# Machine-learning estimates for known or invented materials (not first-principles results)

ML-r2SCAN+rVV10 predicts that the Rh(001)/TaSi$_2$(10−11) (C40 type) interface (remark: this method failed a lab check) has a work of separation W$_{sep}$ of 5.10 J m-2.

ML-r2SCAN+rVV10 gives Ir(001) on Mo2B(101) (CuAl2 structure) (remark: this method failed a lab check) a work of separation W$_{sep}$ of 5.75 J m-2.

ML-r2SCAN+rVV10 gives In(101) on O-ended PtCoO2(01−11) (delafossite structure) (remark: this method failed a lab check) a work of separation W$_{sep}$ of 1.96 J m-2.

ML-r2SCAN+rVV10 predicts that the Ag(001)/B-terminated TiB$_2$(0001) (aluminium diboride type) interface (remark: this method failed a lab check) has a work of separation W$_{sep}$ of 2.81 J m-2.

ML-r2SCAN+rVV10 gives the Bi(0001)/LaAlO$_3$(10−14) (rhombohedral perovskite type) interface (remark: this method failed a lab check) a work of separation W$_{sep}$ of 0.39 J m-2.

ML-r2SCAN+rVV10 predicts that the Ru(0001)/KBr(001) (rock salt type) interface (remark: this method failed a lab check) has a work of separation W$_{sep}$ of 0.51 J m-2.

ML-r2SCAN+rVV10 predicts that Pb(001) on ThO2(111) (fluorite structure) (remark: this method failed a lab check) has a work of separation W$_{sep}$ of 0.41 J m-2.

ML-r2SCAN+rVV10 predicts that the RuAl(110)/MgB$_2$(10−11) (aluminium diboride type) interface (remark: this method failed a lab check) has a work of separation W$_{sep}$ of 3.36 J m-2.

ML-r2SCAN+rVV10 predicts that the TiN(001)/NaTaO$_3$(001) (orthorhombic perovskite type) interface (remark: this method failed a lab check) has a work of separation W$_{sep}$ of 1.22 J m-2.

ML-r2SCAN+rVV10 predicts that the Pt(001)/NbB(010) (CrB type) interface (remark: this method failed a lab check) has a work of separation W$_{sep}$ of 5.48 J m-2.

ML-r2SCAN+rVV10 gives Y(0001) on TiO2(110) (rutile structure) (remark: this method failed a lab check) a work of separation W$_{sep}$ of 3.65 J m-2.

ML-r2SCAN+rVV10 predicts that the AgMg(110)/Bi$_2$O$_3$(−101) (bismite type) interface (remark: this method failed a lab check) has a work of separation W$_{sep}$ of 0.97 J m-2.

ML-r2SCAN+rVV10 predicts that In(101) on SrF2(110) (fluorite structure) (remark: this method failed a lab check) has a work of separation W$_{sep}$ of 0.38 J m-2.

ML-r2SCAN+rVV10 gives the Fe(110)/NiSi(111) (MnP type) interface (remark: this method failed a lab check) a work of separation W$_{sep}$ of 3.98 J m-2.

ML-r2SCAN+rVV10 gives the NiAl(110)/SrMoO$_3$(110) (cubic perovskite type) interface (remark: this method failed a lab check) a work of separation W$_{sep}$ of 1.72 J m-2.

ML-r2SCAN+rVV10 gives the Sn(100)/BeAl$_2$O$_4$(101) (olivine type) interface (remark: this method failed a lab check) a work of separation W$_{sep}$ of 0.63 J m-2.

ML-r2SCAN+rVV10 gives the TiAl(101)/In$_2$O$_3$(0001) (corundum structure) interface (remark: this method failed a lab check) a work of separation W$_{sep}$ of 2.36 J m-2.

ML-r2SCAN+rVV10 predicts that the Os(0001)/Y$_2$SiO$_5$(−111) (X2 oxyorthosilicate type) interface (remark: this method failed a lab check) has a work of separation W$_{sep}$ of 1.27 J m-2.

ML-r2SCAN+rVV10 gives the Ir(001)/Si$_2$N$_2$O(010) (sinoite type) interface (remark: this method failed a lab check) a work of separation W$_{sep}$ of 2.81 J m-2.

ML-r2SCAN+rVV10 predicts that the Sn(100)/IrSi(010) (MnP type) interface (remark: this method failed a lab check) has a work of separation W$_{sep}$ of 2.16 J m-2.

ML-r2SCAN+rVV10 predicts that the CoAl(110)/TiO$_2$(001) (anatase structure) interface (remark: this method failed a lab check) has a work of separation W$_{sep}$ of 1.43 J m-2.

ML-r2SCAN+rVV10 gives the Na(110)/MoO$_2$(100) (tugarinovite type) interface (remark: this method failed a lab check) a work of separation W$_{sep}$ of 1.42 J m-2.

ML-r2SCAN+rVV10 predicts that the Ag(001)/YTaO$_4$(−111) (M′-fergusonite type) interface (remark: this method failed a lab check) has a work of separation W$_{sep}$ of 0.63 J m-2.

ML-r2SCAN+rVV10 predicts that the Ta(110)/Ga$_2$O$_3$(010) (β-gallia structure) interface (remark: this method failed a lab check) has a work of separation W$_{sep}$ of 3.48 J m-2.